Machine-learning estimates, not calculations

tetragonal SrTiO3 (I4/mcm), B_Sr-C_Sr pair by ML-estimated HSE06 => binding energy (positive if they attract) (B_Sr(+1) + C_Sr(+2) → B_Sr–C_Sr(+3)) 0.62 eV
anatase TiO2, one Y atom in place of a host Ti atom directly beside Ba on the Ti sublattice by estimated HSE06 => binding energy (positive if they attract) (Fermi level at the conduction band's bottom) -0.1 eV
crystalline InGaZnO4, with Ga and Zn ordered in rows, Re on the In sublattice in the first coordination shell of one K atom in an interstitial position by ML-HSE06 => binding energy (positive if they attract) (Fermi level at mid-gap) -0.86 eV
diamond-cubic Ge (Fd-3m), Pt on the Ge sublattice and a single Mg atom replacing Ge side by side by surrogate HSE06 => binding energy (positive if they attract) (Mg_Ge(-2) + Pt_Ge(0) → Mg_Ge–Pt_Ge(-2)) 0.65 eV
alpha-quartz GeO2 (P3121), nearest-neighbor pair of a zinc atom occupying a germanium site and magnesium on the germanium site by ML-predicted HSE06 => energy lowering upon pairing, Mg_Ge(0) + Zn_Ge(-2) → Mg_Ge–Zn_Ge(-2) 1.21 eV
2H-WSe2 (P63/mmc), Ti on W's site next to interstitial vanadium (V, which isn't a vacancy) by ML-HSE => E_bind (Ti_{W}′ + vanadium_{i}•• -> (Ti_{W}-vanadium_{i})•, positive if bound) 1.32 eV
rutile SnO2, Nb_Sn-Ta_Sn pair by surrogate HSE06 => neutral complex dissociation energy -0.22 eV
monoclinic HfO2, N_O substitutional defect and the As-on-Hf substitution side by side by surrogate HSE06 => pair binding energy at total charge +5 0.25 eV